Surrogate-model predictions

orthorhombic Ta5B6(010)/trigonal Ni2In3(10-10) by ML-predicted r2SCAN+rVV10 → work of interfacial separation 3.42 J/m^2
cubic YP(100)/hexagonal Co(10-10) by ML-predicted r2SCAN+rVV10 → work of interfacial separation 2.61 J/m^2
cubic TaC(100)/body-centered cubic Ta(110) by ML-predicted r2SCAN+rVV10 → work of interfacial separation 4.2 J/m^2
B2 SmRh(110)/antifluorite Na2Te(111) by ML-predicted r2SCAN+rVV10 (remark: this method failed a lab check: work of separation) → work of interfacial separation 0.7 J/m^2
hexagonal WN(10-10)/orthorhombic Mg2SiO4(100) by ML-predicted r2SCAN+rVV10 (remark: this method failed a lab check: work of separation) → work of interfacial separation 0.89 J/m^2
orthorhombic PdSi(101)/orthorhombic Ag2BaSnSe4(010) by ML-predicted r2SCAN+rVV10 (remark: this method failed a lab check: work of separation) → work of interfacial separation 1.09 J/m^2
tetragonal AlInAs2(100) [zincblende (110)]/rhombohedral KYS2(10-14) by ML-predicted r2SCAN+rVV10 → work of interfacial separation 0.6 J/m^2
film of Ga(010) on SrO-terminated SrTiO3(001) by ML-predicted r2SCAN+rVV10 (remark: this method failed a lab check: a work of adhesion's change between two substrates) → work of separation (WoS) 0.67 J/m^2
body-centered cubic Ta(110)/D019 Ti3Al(10-10) by ML-predicted r2SCAN+rVV10 → work of interfacial separation 4.28 J/m^2
body-centered cubic Ta(111)/body-centered tetragonal Pa(110) by ML-predicted r2SCAN+rVV10 → work of interfacial separation 4.25 J/m^2
film of Ca(111) on Hf-terminated SrHfO3(101) by ML-predicted r2SCAN+rVV10 (remark: this method failed a lab check: a work of adhesion's change between two substrates) → work of separation (WoS) 1.3 J/m^2
orthorhombic Hf3AlN(001)/rhombohedral Bi2Te2Se(0001) by ML-predicted r2SCAN+rVV10 (remark: this method failed a lab check: work of separation) → work of interfacial separation 1.71 J/m^2
trigonal La2O2S(0001)/cubic BaTe(100) by ML-predicted r2SCAN+rVV10 → work of interfacial separation 0.6 J/m^2
tetragonal ZrSiSe(001)/hexagonal YCuO2(10-10) by ML-predicted r2SCAN+rVV10 (remark: this method failed a lab check: work of separation) → work of interfacial separation 0.89 J/m^2
tetragonal TaAs(001)/D0a Cu3Al(100) by ML-predicted r2SCAN+rVV10 → work of interfacial separation 4.14 J/m^2
cubic LaPd3(100)/tetragonal WB(001) by ML-predicted r2SCAN+rVV10 → work of interfacial separation 3.5 J/m^2